Properties predicted by machine learning (not calculations)

We ran ML-DFT-HSE06 on S6H18B3Cl6P3Si3 (R3c) and found that its predicted energy band gap is 5.37 eV.

When SnSeS (C2/m, #12) is calculated with ML-G0W0 with spin-orbit coupling, the predicted energy band gap is 1.70 eV.

We ran ML-DFT-HSE06 on Fr<sub>12</sub>H<sub>2</sub>BrCl<sub>9</sub> (P-1, #2) and found that its predicted energy band gap is 3.82 eV.

When Pt<sub>5</sub>Pd<sub>3</sub>Ni<sub>2</sub> (P4/mmm, #123) is calculated with ML-DFT-HSE06, the predicted energy band gap is 0.00 eV.

We ran ML-HSEsol on Hg<sub>23</sub>Mn<sub>7</sub>CuBS<sub>32</sub> (Cm, #8) and found that its predicted energy band gap is 0.42 eV.

When OsBiBa<sub>2</sub>O<sub>6</sub> (R-3, #148) is calculated with ML-DFT-HSE06, the predicted energy band gap is 2.03 eV.

When Tl<sub>3</sub>Al<sub>9</sub>Sb<sub>2</sub>As<sub>4</sub>S<sub>6</sub> (P2<sub>1</sub>, #4) is calculated with ML-DFT-HSE06, the predicted energy band gap is 1.74 eV.

When CuMg32V7O40 (P21/m) is calculated with ML-DFT-HSE06, the predicted energy band gap is 1.99 eV.

We ran ML-DFT-HSE06 on BaAu2F12 (P-4m2) and found that its predicted energy band gap is 3.94 eV.

We ran ML-DFT-HSE06 on Ti<sub>4</sub>Zr<sub>2</sub>N<sub>6</sub>O<sub>3</sub> (P-1, #2) and found that its predicted energy band gap is 1.88 eV.

We ran ML-DFT-HSE06 on Mo2CS2 (R-3m) and found that its predicted energy band gap is 0.00 eV.

When Rb2Li2NpTe4 (P-4) is calculated with ML-DFT-HSE06, the predicted energy band gap is 1.47 eV.